A fitted model's guesses for real and hypothetical materials (not first-principles results):

When NbP in I41md is calculated with ML-r2SCAN+rVV10, the shear modulus is 123 GPa.
When CaF2 in P3121 (at 300 K) is calculated with ML-r²SCAN, the lattice thermal conductivity κl in the absence of isotopic disorder is 2.3 W/m·K.